Estimated by a model fitted to DFT

formula; method; remark; work of separation [J/m²]
hexagonal BaAg5(11-21)/tetragonal VNi3(001) interface; ML-predicted r2SCAN+rVV10; -; 2.52
cubic carbon(100)/orthorhombic scandium aluminate (001) interface; ML-predicted r2SCAN+rVV10; -; 2.61
rhombohedral LaCuO3(01-12)/cubic platinum diphosphide (110) interface; ML-predicted r2SCAN+rVV10; this method failed a lab check: work of separation; 3.4
Pm-3m PrHg(110) on Pm-3m MgAu(110); ML-predicted r2SCAN+rVV10; -; 1.73
rhombohedral bismuth(01-12)/cubic zinc selenide (110) interface; ML-predicted r2SCAN+rVV10; this method failed a lab check: work of separation; 0.28
P6/mmm BaAg5(11-21) on Pm-3m SmRh(110); ML-predicted r2SCAN+rVV10; -; 1.93
fluorite-type PtIn2(110)/orthorhombic calcium bromide (010) interface; ML-predicted r2SCAN+rVV10; this method failed a lab check: work of separation; 0.54
Pm-3n Mo3Ge(110) on F-43m HoAuSn(110); ML-predicted r2SCAN+rVV10; this method failed a lab check: work of separation; 3.44
cubic zirconium dodecaboride (110)/cubic yttrium dodecaboride (110) interface; ML-predicted r2SCAN+rVV10; -; 6.28
P63/mmc NbSe2(0001) on I4/mmm TiH2(112); ML-predicted r2SCAN+rVV10; -; 1.78
C2/m Nb6C5(021) on P63/mmc Os(10-10); ML-predicted r2SCAN+rVV10; -; 4.12
tetragonal bismuth oxybromide (001)/rhombohedral scandium borate (10-14) interface; ML-predicted r2SCAN+rVV10; -; 0.32
hexagonal magnesium(10-10)/monoclinic indium tantalate (110) interface; ML-predicted r2SCAN+rVV10; this method failed a lab check: work of separation; 2.1
hexagonal tantalum disulfide (0001)/orthorhombic Ir2Si(100) interface; ML-predicted r2SCAN+rVV10; -; 1.86
cubic strontium fluoride (111)/rhombohedral antimony telluride (0001) interface; ML-predicted r2SCAN+rVV10; -; 0.28
NaCl-type holmium monosulfide (100)/hexagonal vanadium phosphide (10-10) interface; ML-predicted r2SCAN+rVV10; -; 1.41
cubic calcium(100)/tetragonal Y2BiO2(001) interface; ML-predicted r2SCAN+rVV10; -; 2.54
hexagonal holmium(10-10)/wurtzite-derived Zn2PN3(100) interface; ML-predicted r2SCAN+rVV10; this method failed a lab check: work of separation; 2.52
tetragonal iron platinum (100)/rhombohedral bismuth selenide (0001) interface; ML-predicted r2SCAN+rVV10; this method failed a lab check: work of separation; 1.57
Fddd TiGe2(111) on I-42d SiO2(100); ML-predicted r2SCAN+rVV10; this method failed a lab check: work of separation; 1.6
tetragonal TiGa3(112)/monoclinic bismuth vanadate (010) interface; ML-predicted r2SCAN+rVV10; this method failed a lab check: work of separation; 1.49
P63/mcm Sc5Si3(10-10) on F-43m GaAs(110); ML-predicted r2SCAN+rVV10; this method failed a lab check: work of separation; 2.14
rock-salt magnesium oxide (100)/tetragonal cadmium silicon arsenide (110) interface; ML-predicted r2SCAN+rVV10; -; 0.29
tetragonal Cu2ZnSiTe4(001)/tetragonal neodymium oxybromide (001) interface; ML-predicted r2SCAN+rVV10; -; 0.35